Surrogate-model predictions

wurtzite GaN (space group P63mc), S on N's site next to interstitial Cr by ML-HSE06 => binding energy Eb (positive if bound) for Fermi level in the middle of the gap -0.7 eV
zinc-blende GaSb, S_i migration, q = 0 by ML-estimated r2SCAN => migration barrier 0.82 eV
alpha-Al2O3, interstitial Cu complexed with an Al vacancy defect by ML-estimated HSE06 => binding energy Eb (positive if bound) for neutral defects 11.5 eV
bixbyite In2O3 (space group Ia-3), S on O's site next to interstitial Cr by ML-HSE06 => binding energy Eb (positive if bound) for S_O⁰ + Cr_i⁺² → (S_O–Cr_i)⁺² 0.19 eV
HfO2 (space group Pca21), Nb on Hf's site next to Zr on Hf's site by ML-HSE06 => binding energy Eb (positive if bound) for Nb_Hf⁻¹ + Zr_Hf⁻¹ → (Nb_Hf–Zr_Hf)⁻² 0.05 eV
wurtzite AlN (space group P63mc), interstitial Na next to interstitial Na by ML-predicted HSE06 => binding energy Eb (positive if bound) for neutral defects 1.43 eV
4H-SiC (space group #186), interstitial N complexed with Cl replacing C by ML-HSE06 (remark: shallow levels aren't counted) => (+1/0) defect level above the top of the valence band 2.46 eV
ceria (CeO2) (space group Fm-3m), I on O's site next to Y on Ce's site by ML-HSE06 => binding energy Eb (positive if bound) for I_O⁺⁴ + Y_Ce⁺² → (I_O–Y_Ce)⁺⁶ 0.93 eV
zircon-type ZrSiO4, Li replacing Zr complexed with Be replacing Si by surrogate HSE06 => binding energy Eb (positive if bound) for Fermi level at the valence band maximum 0.78 eV
zinc-blende GaP, interstitial Ni complexed with Mo replacing Ga by ML-predicted HSE06 (remark: shallow levels aren't counted) => (+2/+1) defect level above the top of the valence band 0.24 eV
monoclinic ZrO2 (space group #14), Zn replacing Zr complexed with Ta replacing Zr by surrogate HSE06 => binding energy Eb (positive if bound) for Ta_Zr⁺¹ + Zn_Zr⁰ → (Ta_Zr–Zn_Zr)⁺¹ 0.21 eV
zinc-blende CdTe, Si–vacancy pair moving on the Cd sublattice, q = -2 by surrogate r2SCAN => migration barrier 1.64 eV
wurtzite ZnO, Lu replacing Zn complexed with Fe replacing Zn by estimated HSE06 => binding energy Eb (positive if bound) for neutral defects 0.15 eV
zinc-blende AlAs, Cu–vacancy pair moving on the Al sublattice, q = -5 by ML-r2SCAN => migration barrier 1.7 eV
monoclinic ZnGaInO4 (space group #10), Sr replacing In complexed with Li replacing Zn, an ordered alloy by surrogate HSE06 (remark: shallow levels aren't counted) => (-1/-2) defect level above the top of the valence band 1.15 eV
zinc-blende SiGe, P replacing Ge complexed with O replacing Ge, an ordered alloy by ML-estimated HSE06 => binding energy Eb (positive if bound) for O_Ge⁺¹ + P_Ge⁺¹ → (O_Ge–P_Ge)⁺² 0.09 eV
diamond cubic Si (space group Fd-3m), P on Si's site next to interstitial Na by estimated HSE06 => binding energy Eb (positive if bound) for neutral defects 0.07 eV
Ge-I, interstitial Li complexed with interstitial Cu by surrogate HSE06 => binding energy Eb (positive if bound) for Fermi level at the valence band maximum -0.13 eV
rutile SnO2, Mg replacing Sn complexed with Ca replacing Sn by estimated HSE06 => binding energy Eb (positive if bound) for neutral defects 1.79 eV
α-quartz SiO2 (space group #154), interstitial Cu complexed with Zn replacing Si by surrogate HSE06 => binding energy Eb (positive if bound) for Fermi level at the conduction band minimum -0.28 eV
Cu2O (space group Pn-3m), C on O's site next to interstitial K by estimated HSE06 => binding energy Eb (positive if bound) for C_O⁻² + K_i⁺¹ → (C_O–K_i)⁻¹ 1.42 eV
ZnSe (space group F-43m), I migration by the interstitial mechanism, zinc-blende, charge +1 by surrogate HSE06 => migration barrier 0.85 eV
2H-WSe2 (space group P63/mmc), P on Se's site next to S on Se's site by ML-predicted HSE06 => binding energy Eb (positive if bound) for Fermi level at the conduction band minimum 0.01 eV
monoclinic ZrHfO4 (space group #7), Y replacing Zr complexed with As replacing Hf, an ordered alloy by surrogate HSE06 (remark: shallow levels aren't counted) => (0/-2) defect level above the top of the valence band 3.6 eV
α-quartz GeO2 (space group #152), F replacing O complexed with C replacing Ge by estimated HSE06 (remark: shallow levels aren't counted) => (+1/0) defect level above the top of the valence band 4.48 eV
2H-MoS2, interstitial Mn complexed with a S vacancy defect by ML-HSE06 (remark: shallow levels aren't counted) => (+1/0) defect level above the top of the valence band 0.71 eV
bcc Nb, Au–vacancy pair moving on the Nb sublattice by surrogate r2SCAN => migration barrier 1.23 eV
beta-Ga2O3, interstitial Cr complexed with Ta replacing Ga by ML-HSE06 => binding energy Eb (positive if bound) for Ta_Ga⁺² + Cr_i⁺³ → (Ta_Ga–Cr_i)⁺⁵ -1.84 eV
TiO2 (space group P42/mnm), Ni migration by the vacancy mechanism, rutile, on Ti's site, paired with a vacancy of Ti, charge +2 by surrogate r2SCAN => migration barrier 2.07 eV
β-Si3N4, Nb replacing Si complexed with C replacing Si by ML-HSE06 (remark: shallow levels aren't counted) => (-1/-2) defect level above the top of the valence band 4.04 eV
zinc-blende InP (space group #216), Ga replacing P complexed with F replacing P by surrogate HSE06 => binding energy Eb (positive if bound) for Fermi level at the conduction band minimum 0.73 eV